Properties predicted by machine learning for known or invented materials (not first-principles results)

With ML-r2SCAN with HSE06 band edges, we obtain for an oxygen self-interstitial (O_i) in CaNaAsO4 (Pnma, No. 62) (remark: further charges may be stable) a charge-state transition level (0/+) referenced to the VBM of 1.4 eV.

Calculations on amorphous Pb53Bi47 oxide with ML-r2SCAN (remark: a learned potential made the glass) yield a static relative permittivity of 21.

Calculations on the potassium iridium zinc hydride KIrZnH6 (P312, No. 149) with ML-r2SCAN yield an estimated band gap of 3.2 eV.

With ML-HSE06 with spin-orbit coupling where it matters, averaged at 300 K, we obtain for Mo5Mg2YH4N11 (Cmc21, No. 36) a HSE06 mean hole effective mass m_h* of 1.2 m_0.

With ML-r2SCAN+rVV10 with HSE06 band edges, we obtain for Pm-3m RbMnF3(100) on top of F-43m BeSe(110), coincidence cell 2 a hole barrier from the film into the substrate of -0.4 eV.

With ML-r2SCAN, we obtain for a film of IrAu on amorphous ZrO2 (remark: a learned potential made the glass) a work per unit area to separate the interface without relaxation of 0.7 J m-2.

With ML-r2SCAN, we obtain for amorphous Ta24Sb17Se29Te30 (remark: a learned potential made the glass) a static relative permittivity of 24.

With ML-r2SCAN+rVV10, we obtain for PdCu2Sb2 (P21/c) a shear modulus μ of 31 GPa.

With ML-r2SCAN, we obtain for a film of AlRh on amorphous HfO2, with 4.5 O/nm² at the interface (remark: a learned potential made the glass) a work per unit area to separate the interface without relaxation of 3.8 J m-2.

Calculations on Sn16H8Cl2N6NiO4 (P-1, No. 2) with ML-r2SCAN+rVV10 yield an electron effective mass of 1.1 m_0.

With ML-r2SCAN+rVV10, we obtain for a-B0.66Mg0.34O1.33 (remark: a learned potential made the glass) a modulus of elasticity of 68 GPa.

Calculations on a-Si0.64Ti0.21Y0.15O1.93 with ML-HSE06 (remark: a learned potential made the glass) yield an estimated electronic gap counting tail states of 4.7 eV.